Surrogate-model predictions for possibly hypothetical materials (not calculations):

amorphous Te49Si46Mo5 oxide; ML-r2SCAN+rVV10 (remark: a learned potential made the glass); elastic modulus (E) 52.9 GPa